Crystal, Method, Remark, DC dielectric constant
amorphous zirconium strontium hafnium oxynitride (Zr0.39Sr0.31Hf0.3O0.881N0.54), ML-r2SCAN meta-GGA, a learned potential made the glass, 20
amorphous Si88Y12 oxynitride with 52% N, ML-r2SCAN meta-GGA, a learned potential made the glass, 8
amorphous Ge44Sn18P38, ML-r2SCAN meta-GGA, a learned potential made the glass, 27
amorphous Mg65Pb35 oxide, ML-r2SCAN meta-GGA, a learned potential made the glass, 15